Surrogate-model predictions

| Crystal | Method | Remark | Work of separation [J/m²] |
|---|---|---|---|
| ZnIn<sub>2</sub>Te<sub>4</sub>(100)/Cu<sub>2</sub>O(110) | ML-r2SCAN+rVV10 | - | 0.75 |
| ScRh<sub>3</sub>(110)/AuZn(110) | ML-r2SCAN+rVV10 | - | 3.7 |
| NbRu(101)/NaI(110) | ML-r2SCAN+rVV10 | this method failed a lab check: work of separation | 0.96 |
| NdCd(100)/Ni<sub>3</sub>Sn<sub>4</sub>(001) | ML-r2SCAN+rVV10 | - | 2.61 |
| Mo<sub>2</sub>GaC(10-12)/Al(100) | ML-r2SCAN+rVV10 | - | 2.69 |
| P63/mmc PtSb(10-11) on Im-3m W(100) | ML-r2SCAN+rVV10 | - | 4.26 |
| ZrC(100)/XeIF<sub>7</sub>(001) | ML-r2SCAN+rVV10 | this method failed a lab check: work of separation | 0.59 |
| YH<sub>2</sub>(111)/Cr<sub>3</sub>Si(111) | ML-r2SCAN+rVV10 | - | 3.18 |
| Fm-3m Ag(100) on Pm-3m Ti3AlC(111) | ML-r2SCAN+rVV10 | - | 2.84 |
| Cmcm BaPd(010) on Immm RbO(001) | ML-r2SCAN+rVV10 | this method failed a lab check: work of separation | 0.18 |
| Pm-3n V3Sb(110) on Pnma Ni2Si(100) | ML-r2SCAN+rVV10 | - | 5.12 |
| Pm-3m NdB6(111) on Fm-3m Th(100) | ML-r2SCAN+rVV10 | - | 2.26 |
| Fm-3m ZrB12(111) on P63/mmc LiO(0001) | ML-r2SCAN+rVV10 | this method failed a lab check: work of separation | 1.05 |
| bcc W(110)/Cu<sub>2</sub>ZnGeSe<sub>4</sub>(101) | ML-r2SCAN+rVV10 | this method failed a lab check: work of separation | 2.72 |
| Ti<sub>2</sub>GaC(0001)/CoPt(001) | ML-r2SCAN+rVV10 | - | 5.52 |
| TiB<sub>2</sub>(10-11)/Ta<sub>2</sub>Ni(110) | ML-r2SCAN+rVV10 | - | 5.1 |
| Mo(100)/Ag<sub>2</sub>F(10-10) | ML-r2SCAN+rVV10 | - | 3 |
| IrP<sub>3</sub>(100)/Pb<sub>2</sub>OClF(010) | ML-r2SCAN+rVV10 | - | 0.47 |
| Al(111)/NbSi<sub>2</sub>(10-10) | ML-r2SCAN+rVV10 | - | 2.7 |
| ThSe(100)/NiAl(110) | ML-r2SCAN+rVV10 | - | 2.1 |
| I4/mmm WSi2(101) on Pmna PdP2O6(010) | ML-r2SCAN+rVV10 | this method failed a lab check: work of separation | 1.1 |
| tetragonal YSi<sub>2</sub>(001)/Zr(0001) | ML-r2SCAN+rVV10 | - | 3.71 |
| Zn(0001)/BaBiO<sub>3</sub>(10-1) | ML-r2SCAN+rVV10 | this method failed a lab check: work of separation | 1.57 |
| P63/mmc Tc(10-10) on P63/mmc Ti(10-11) | ML-r2SCAN+rVV10 | - | 5.3 |
| Pt<sub>3</sub>Si(10-1)/NaCl(110) | ML-r2SCAN+rVV10 | this method failed a lab check: work of separation | 0.73 |
| ScS(100)/Y<sub>2</sub>C(0001) | ML-r2SCAN+rVV10 | - | 1.37 |
| β-W(110)/Mo<sub>3</sub>Ge(100) | ML-r2SCAN+rVV10 | - | 5.44 |
| Fm-3m NaI(100) on I-43m Ca4Al6O13(100) | ML-r2SCAN+rVV10 | - | 0.61 |
| Sn(110)/ZnSe(100) | ML-r2SCAN+rVV10 | this method failed a lab check: work of separation | 0.83 |
| P-3m1 Ti2O(01-11) on I41/amd SrCu2O2(100) | ML-r2SCAN+rVV10 | this method failed a lab check: work of separation | 1.85 |
| CdZnTe<sub>2</sub>(001) [zincblende (100)]/InGaSb<sub>2</sub>(100) [zincblende (110)] | ML-r2SCAN+rVV10 | - | 0.49 |
| Fm-3m Ca(100) on R-3m MgB9N(0001) | ML-r2SCAN+rVV10 | this method failed a lab check: work of separation | 1.47 |